Task: estimate the ML model of a dielectric-dependent hybrid with spin–orbit coupling result for β-AlGaO3/β-In0.25Ga1.75O3 on β-Al0.25Ga1.75O3(010) (remark: this method failed a lab check).
Answer: electron barrier from the first layer into the second -1.36 eV

Task: estimate the ML-r2SCAN+rVV10 result for the (012) surface of CCs2N2 (Immm).
Answer: ionization energy 2.69 eV

Q: What does ML-r2SCAN with HSE06 band edges give for the interface between Ti5Sn3 and Si(111) (remark: this method failed a lab check)?
A: The electron barrier is 0.34 eV.

Task: estimate the ML-DFT-r2SCAN result for the (001) surface of CuGe2La (Cmcm).
Answer: work function 3.78 eV

Task: estimate the ML-DFT-HSE06 result for F6PdRb2 (Pmn21).
Answer: electronic permittivity 2.28

Task: estimate the ML-r2SCAN+rVV10 result for the (010) surface of CoLi2S2Se2Si (Pmn21).
Answer: ionization energy 5.40 eV

Q: What does ML-RPBE give for the (100) surface of GeZn7 (Fm-3m)?
A: The adsorption energy of N by RPBE is 1.15 eV.

Q: What does ML-PBE0 give for K2Mg3Si3O10 (C2/c)?
A: The formation energy is -2.79 eV/atom.

Q: What does ML-r2SCAN+rVV10 give for non-crystalline Se0.66Ti0.16Te0.13Ge0.05 (remark: a learned potential made the glass)?
A: The formation energy is -0.40 eV/atom.

Q: What does ML-DFT-r2SCAN give for Pr4Y4Mg2GaRh5 (R3m)?
A: The plasma frequency is 2.40 eV.

Task: estimate the ML-DFT-r2SCAN result for the (010) surface of GdO6Rh3 (Cm).
Answer: surface energy 1.84 J/m2

Task: estimate the ML-r2SCAN with HSE06 band edges result for the interface between YSe and H-terminated diamond(111) (remark: this method failed a lab check).
Answer: electron barrier 4.29 eV